Estimated by a model fitted to DFT

4H-carborundum, Sc–Al complex (Sc_Si–Al_C) by ML-estimated HSE06 => pairing energy (energy cost of separating the pair) for neutral defects 1.43 eV
hafnium(IV) oxide (HfO2) in Pca2_1, #29, Na–W complex (Na_i–W_Hf) by ML-HSE06 => pairing energy (energy cost of separating the pair) for W_Hf^{-1} + Na_i^{+1} ⇌ (W_Hf–Na_i)^{0} 0.46 eV
θ-aluminum(III) oxide, Zr–Ga complex (Zr_Al–Ga_Al) by estimated HSE06 => pairing energy (energy cost of separating the pair) for EF at the CBM 0.3 eV